Estimates for ideal, clean interfaces

1. Pnma Co2Si(100) on Pm-3m ThTe(110): surrogate r²SCAN+rVV10 interfacial work of separation 3.59 J m-2
2. monoclinic PbTi₃O₇ (001)/trigonal BaZnO₂ (10-10): surrogate r²SCAN+rVV10 interfacial work of separation 1.79 J m-2
3. Ce (001) on top of orthorhombic perovskite-structured YAlO₃ (010): surrogate r²SCAN+rVV10 (remark: this method failed a lab check: a work of adhesion's change between two substrates) interfacial work of separation 2.91 J m-2
4. cubic LiGa (111)/cubic InP (111)B: surrogate r²SCAN+rVV10 (remark: this method failed a lab check: work of separation) interfacial work of separation 1.49 J m-2
5. hexagonal Mg (10-11)/rhombohedral NaNO₃ (11-20): surrogate r²SCAN+rVV10 (remark: this method failed a lab check: work of separation) interfacial work of separation 1.31 J m-2
6. tetragonal Pt₃Ge (101)/trigonal Tm₂O₂S (0001): surrogate r²SCAN+rVV10 (remark: this method failed a lab check: work of separation) interfacial work of separation 1.35 J m-2
7. cubic Sr₃SnO (100)/cubic HfMo₂ (110): surrogate r²SCAN+rVV10 interfacial work of separation 2.16 J m-2
8. hexagonal NbGe₂ (10-11)/orthorhombic Nb₂C (100): surrogate r²SCAN+rVV10 interfacial work of separation 3.53 J m-2
9. trigonal Sc₂C (0001)/tetragonal BaCu₂O₂ (001): surrogate r²SCAN+rVV10 (remark: this method failed a lab check: work of separation) interfacial work of separation 2.51 J m-2
10. orthorhombic RuB₂ (001)/orthorhombic PtGe (001): surrogate r²SCAN+rVV10 interfacial work of separation 2.91 J m-2
11. P63/mmc Ti2GaN(0001) on Pm-3m SrMg(110): surrogate r²SCAN+rVV10 interfacial work of separation 2.25 J m-2
12. cubic Na (110)/tetragonal KInTe₂ (110): surrogate r²SCAN+rVV10 (remark: this method failed a lab check: work of separation) interfacial work of separation 0.86 J m-2
13. rhombohedral CdCl₂ (0001)/trigonal ZrS₂ (0001): surrogate r²SCAN+rVV10 interfacial work of separation 0.24 J m-2
14. W (110) (Im-3m)/orthorhombic GeSe (001): surrogate r²SCAN+rVV10 (remark: this method failed a lab check: work of separation) interfacial work of separation 2.43 J m-2
15. I4/m Ti5Te4(110) on Pnma Ca2Si(001): surrogate r²SCAN+rVV10 (remark: this method failed a lab check: work of separation) interfacial work of separation 0.81 J m-2
16. Ni (001) on top of B-terminated aluminium diboride-structured AlB₂ (0001): surrogate r²SCAN+rVV10 (remark: this method has passed no lab check, and failed one on pairs that react) interfacial work of separation 4.36 J m-2